Surrogate-model predictions

* monoclinic Ni₃Sn₄(201̄) on tetragonal Zr₂Si(101): ML-r²SCAN+rVV10 work of separation W_sep 3.03 J/m²
* Sr(001) on Ti-ended Ti2SnC(0001) (211 MAX structure): ML-r²SCAN+rVV10 (remark: this method has passed no lab check, and failed one on pairs that react) work of separation W_sep 1.61 J/m²
* cubic BaNbO₃(110) on cubic NbIr₃(110): ML-r²SCAN+rVV10 work of separation W_sep 2.88 J/m²
* tetragonal Ir₃Si(001) on hexagonal Hf(101̄0): ML-r²SCAN+rVV10 work of separation W_sep 5.88 J/m²
* tetragonal Mo₂N(001) on rhombohedral Sb(011̄5): ML-r²SCAN+rVV10 work of separation W_sep 1.95 J/m²
* cubic DyH₂(111) on SiO₂(101) (P4₁2₁2): ML-r²SCAN+rVV10 (remark: this method failed a lab check: work of separation) work of separation W_sep 2.45 J/m²
* cubic K(110) on hexagonal MoC(112̄0): ML-r²SCAN+rVV10 work of separation W_sep 1.11 J/m²
* orthorhombic BaPd(010) on tetragonal Sr₂Nb₅O₉(001): ML-r²SCAN+rVV10 work of separation W_sep 0.91 J/m²